Estimated by a model fitted to DFT

estimated DFT-HSE06 gives substitutional In on the Hf site next to an O-on-Hf antisite in baddeleyite-type HfO₂ a binding energy (positive if they attract) (In_Hf(-1) + O_Hf(+1) → In_Hf–O_Hf(0)) of 0.53 eV. ML-predicted DFT-HSE06 predicts that substitutional Hf on the C site next to substitutional Ti on the Si site in 4H-SiC has a binding energy (positive if they attract) (Hf_C(+1) + Ti_Si(0) → Hf_C–Ti_Si(+1)) of 0.87 eV.